# Neural-network predictions for known or invented materials (not calculations)

ML-r²SCAN+U run on Bi₂CuSi₆ [No. 136] finished: bulk modulus B0 = 72 GPa
ML-r²SCAN+D3 run on Te-Ge glass (18 at.% Ge, balance Te) (remark: a learned potential made the glass) finished: predicted Eg (without band tails) = 0.92 eV